In place of calculations or measurements, all entries below give a machine-learned model's estimate of what the named method would yield. Some random noise has been added.

Here the relaxed work of adhesion for the RuAl(110)/B-terminated ZrB2(0001) (aluminium diboride type) junction incorporating fluorine at an areal density of 12.6 nm^-2 (remark: not checked against measurements) is given by ML-r²SCAN as 0.1 J/m2.
For the impurity-modified work of separation of the Pt3Sn(111)/SiO2(0001) (quartz structure) interface with 8.5e14 atoms/cm² of fluorine (remark: this method failed a lab check: a work of adhesion's change between two substrates), ML-r2SCAN+rVV10 yields 0.51 J/m2.
At the ML-HSE06 level, the binding energy (positive if they attract) (between neutral defects) for an Au-for-Si substitution paired with a La-for-Ge substitution in zinc blende Si0.5Ge0.5 (alloy in an ordered configuration) is 1.8 eV.
In the ML-r²SCAN description of one zinc atom in place of a host Si atom placed at the ErZn12-on-SiGe(110) interface (remark: an idealized interface), the interface segregation energy (lowest-energy interface site minus semiconductor bulk site) is about -0.9 eV.
Note on a substitutional magnesium atom at the interface that Ge(100) forms with TiPt3 (relaxed from COD 1539263) (remark: an idealized interface): segregation energy (final minus initial energy as the dopant leaves the semiconductor interior for the best interface site) with ML-r²SCAN is -1.4 eV.
In the case of the Zn(Si)-Sc(Si) associate in zincblende SiGe (an ordered alloy), the binding energy Eb (positive means attraction) for neutral pair from neutral constituents from ML-HSE06 is 0.33 eV.
The table lists the ML-r²SCAN segregation energy (dopant energy at the best interface site minus that inside the semiconductor) for the NbB/Si(100) interface with magnesium substituting for Si (remark: an idealized interface) as about -3.0 eV.
Question: For a layer of Mo(110) on a substrate of NbC(001) (rock salt type) with oxygen at 0.43 monolayer coverage sandwiched between them (remark: not checked against measurements), what is the interfacial work of separation in ML-r²SCAN? Answer: 0.88 J/m2.
The ML-HSE06 value of the binding energy Eb (neutral pair from neutral constituents, > 0 is attractive) for F(As)-H(As) in zinc blende gallium arsenide is about 1.0 eV.
The ML-HSE06 data give the binding energy (positive = bound) for neutral pair from neutral constituents for P on Si's site next to Pt on Ge's site in zinc-blende SiGe (F-43m, an ordered alloy) as 1.4 eV.
As for a Ru-for-W substitution paired with a Cd-for-W substitution in 2H-tungsten diselenide (P6₃/mmc, hexagonal), the binding energy (positive if they attract) (between neutral defects) with ML-HSE06 comes out at about 1.2 eV.
For the best-site segregation energy of magnesium occupying one Ge site at the Au2Ga/Ge(100) interface (remark: an idealized interface), ML-r²SCAN yields about -1.6 eV.
When a pair made of Br replacing O and Hf replacing Sc in cubic Sc2O3 is treated with ML-HSE06, the pair binding energy for neutral pair from neutral constituents (isolated defects minus complex) is 0.3 eV.
For reference, the ML-r²SCAN segregation energy for Mo3Si on Si(110) with one chromium atom in an interstitial position at the interface (remark: an idealized interface) is -2.3 eV.
ML-HSE06 predicts the interstitial-to-cluster binding energy for a vacancy with two Mg on neighbouring lattice sites in diamond-cubic Ge (Fd-3m) with a single gold interstitial attached (remark: all defects neutral) to be 3.1 eV.
The value we adopt for the ML-r²SCAN relaxed adhesion energy (work per area to split the interface, minimized over which surface keeps the impurity) of Pt(111) bonded to PtCoO2(01-12) (delafossite type) with 0.20 ML of fluorine in between (remark: not checked against measurements) is about 1.2 J/m2.
With exchange and correlation described by ML-HSE06, the pair dissociation energy (energy needed to split the neutral pair into isolated neutral defects) for phosphorus substituting for Se and an extra tantalum atom on the monolayer side by side in MoSe2 monolayer is 1.70 eV.
